Estimates from a network trained on simulations for possibly hypothetical materials

ML-r2SCAN+rVV10 with HSE06 band edges gives a S dopant on a F site in PdSnF6 (P2/c) (remark: further charges may be stable) a (-1/0) thermodynamic transition level above the valence band edge of 3.04 eV.
ML-DFT-r2SCAN gives oxygen in palladium at 650 K a ΔG_seg at grain boundaries of -0.54 eV.